Machine-learning estimates, not calculations

ML-r2SCAN+rVV10 gives a L10 MnPt (110)/B1 KI (100) stack (remark: this method failed a lab check: work of separation) an ideal work of separation of 0.53 J m-2. ML-r2SCAN+rVV10 predicts that a hexagonal SrAg5 (0001)/tetragonal Cu2HgGeS4 (103) stack (remark: this method failed a lab check: work of separation) has an ideal work of separation of 1.46 J m-2. ML-r2SCAN+rVV10 gives a hexagonal Al5C3N (0001)/zircon-type CaCrO4 (101) stack an ideal work of separation of 0.83 J m-2. ML-r2SCAN+rVV10 gives a trigonal Ge2As2Te5 (0001)/cubic RbBr (100) stack an ideal work of separation of 0.23 J m-2. ML-r2SCAN+rVV10 gives P63/mmc Zr(0001) on P-3m1 ZrS2(0001) (remark: this method failed a lab check: work of separation) an ideal work of separation of 2.37 J m-2. ML-r2SCAN+rVV10 predicts that a tetragonal Hf3Si2 (110)/trigonal ZrS2 (0001) stack (remark: this method failed a lab check: work of separation) has an ideal work of separation of 2.84 J m-2. ML-r2SCAN+rVV10 gives Fm-3m LaMg3(111) on Pbcn W2C(010) an ideal work of separation of 3.84 J m-2. ML-r2SCAN+rVV10 gives a WC-type MoP (0001)/rhombohedral MoS2 (0001) stack (remark: this method failed a lab check: work of separation) an ideal work of separation of 2.44 J m-2. ML-r2SCAN+rVV10 gives a tetragonal Nb3B2 (111)/β-ThCl4 (101) stack (remark: this method failed a lab check: work of separation) an ideal work of separation of 1.5 J m-2. ML-r2SCAN+rVV10 predicts that a cubic SrTl (111)/monoclinic Ta2O5 (100) stack (remark: this method failed a lab check: work of separation) has an ideal work of separation of 1.33 J m-2. ML-r2SCAN+rVV10 predicts that an orthorhombic CaSO4 (100)/trigonal La2O2S (0001) stack has an ideal work of separation of 0.58 J m-2. ML-r2SCAN+rVV10 gives BaO-terminated BaSnO3 (001) with an Au (111) overlayer (remark: this method failed a lab check: a work of adhesion's change between two substrates) an ideal work of separation of 0.58 J m-2. ML-r2SCAN+rVV10 predicts that a tetragonal MoO2 (100)/cubic TmMg (110) stack has an ideal work of separation of 3.63 J m-2. ML-r2SCAN+rVV10 gives an orthorhombic FeAl3Si2 (001)/tetragonal BaNb4O6 (001) stack an ideal work of separation of 2.17 J m-2. ML-r2SCAN+rVV10 predicts that a fcc Pt (111)/hexagonal ZrNi3 (0001) stack has an ideal work of separation of 4.82 J m-2. ML-r2SCAN+rVV10 gives a tetragonal MoO2 (001)/NaCl-type LuN (100) stack (remark: this method failed a lab check: work of separation) an ideal work of separation of 2.07 J m-2. ML-r2SCAN+rVV10 gives a tetragonal Ga2AsP (001) [zincblende (100)]/cubic Li2Te (111) stack an ideal work of separation of 0.63 J m-2. ML-r2SCAN+rVV10 predicts that an orthorhombic Pd3S (001)/cubic LuS (100) stack has an ideal work of separation of 2.51 J m-2. ML-r2SCAN+rVV10 gives I41/amd Sn(100) on P-3m1 Nd2O3(0001) (remark: this method failed a lab check: work of separation) an ideal work of separation of 0.64 J m-2. ML-r2SCAN+rVV10 gives P63/mmc MoSe2(0001) on Fm-3m RbBr(100) an ideal work of separation of 0.24 J m-2. ML-r2SCAN+rVV10 predicts that a hexagonal CrSb (10-10)/cubic Mg2Sn (111) stack (remark: this method failed a lab check: work of separation) has an ideal work of separation of 0.76 J m-2. ML-r2SCAN+rVV10 predicts that a tetragonal Sr2TiO4 (001)/tetragonal BaWO4 (001) stack has an ideal work of separation of 0.88 J m-2. ML-r2SCAN+rVV10 gives Im-3m Na(111) on Pm-3m YAg(111) an ideal work of separation of 1.19 J m-2. ML-r2SCAN+rVV10 gives an orthorhombic Sr3As4 (010)/wurtz-stannite Cu2MgSiS4 (010) stack an ideal work of separation of 0.59 J m-2. ML-r2SCAN+rVV10 gives I4/mcm Ta2Si(101) on Pm-3n V3Sn(100) an ideal work of separation of 4.6 J m-2. ML-r2SCAN+rVV10 predicts that a cubic YH2 (111)/monoclinic NdCuS2 (001) stack (remark: this method failed a lab check: work of separation) has an ideal work of separation of 1.12 J m-2. ML-r2SCAN+rVV10 gives NaF (001) with a Sc (0001) overlayer (remark: this method failed a lab check: a work of adhesion's change between two substrates) an ideal work of separation of 0.55 J m-2. ML-r2SCAN+rVV10 gives a rhombohedral Bi (01-15)/4H-CdBr2 (0001) stack (remark: this method failed a lab check: work of separation) an ideal work of separation of 0.18 J m-2. ML-r2SCAN+rVV10 predicts that Pm-3n W(111) on R-3m GeSb2Te4(0001) (remark: this method failed a lab check: work of separation) has an ideal work of separation of 3.1 J m-2. ML-r2SCAN+rVV10 gives Pm-3m ScPd3(110) on P41212 SiO2(100) (remark: this method failed a lab check: work of separation) an ideal work of separation of 2.63 J m-2. ML-r2SCAN+rVV10 gives a δ-Ni2Si (101)/cubic VN (100) stack an ideal work of separation of 2.13 J m-2. ML-r2SCAN+rVV10 predicts that I-4 Ni3P(100) on Imma BaAg2(011) has an ideal work of separation of 1.95 J m-2.